Estimates from a network trained on simulations for possibly hypothetical materials:

| Compound | Symmetry | Case | Method | Remark | (+/0) defect level above the top of the valence band [eV] |
|---|---|---|---|---|---|
| IrSi23O47F | Amm2 | As_Si | ML-hybrid DFT (HSE06) | further charges may be stable | 2.2 |